Estimates, from a fitted model

For each compound: ML-estimated Debye temperature [K]; ML-estimated Young's modulus [GPa]; ML-estimated atomic volume [Å^3]; ML-estimated polycrystalline bulk modulus [GPa]
LaIn2Pd5 (I4/mmm), 243 118 18.1 116
hexagonal Na0.88Nb3O0.8N3.2 (P63/mcm), 472 295 11.5 219
SiAsSe, 206 36.2 24 21.9
Sr2RhGe3, 264 90 24 57
Sr2Mn4InAs5, 253 75 23 47.0
CuRh2Se3.73Te0.27, 193 65 19.3 94
Sb4O7, 330 94 14.6 54
Ho4.21NiMg0.79, 194 61 26 50
AgLu(MoO4)2, 292 80 13.1 101
LiCSN, 246 18.6 17.7 14.8
tetragonal RbAgSe (P4/nmm), 176 36.1 28 28.3
Ni6W6N, 413 371 12.4 335
InV2As4, 294 115 18.5 92
hexagonal FeGa6Bi2 (P-62m), 201 71 21 65
LaAl0.21Ni4.79, 371 162 14.4 138
orthorhombic NbInRh (Pnma), 277 163 17.4 170
Ni0.765Co0.085V2Se4, 268 95 17.9 80
YAl4B, 502 140 17.0 93
ZrBr2.12I0.75, 140 25.4 32 15.8
ErMnN, 388 210 14.1 136
SrCo2Sb2, 222 77 21 53
MgNi2Sb0.8As0.2, 299 118 14.2 115
Pd1.305Ir0.145Mn0.58As0.97, 218 87 15.6 127
Nb3Ni, 360 230 16.3 204
Sr2ErMnO6, 464 197 13.0 148
Na2Y6Fe3Ge6O25, 460 124 12.7 130
Sr2Mn2CuSb2O2, 235 88 19.5 58
Li12Mg3Ga4, 357 42.1 17.6 28.7
LaCu0.28Ag0.12Te2, 207 65 31 51
CeIr9Ge4, 266 236 15.4 236
Ce2Te2Se, 195 64 32 52
In0.6Ga0.4P, 343 101 23 76